{"formula": "CaLaYCu4As3", "sg": "#25", "xc": "ML-r2SCAN", "lowest plasmon energy [eV]": 14.5}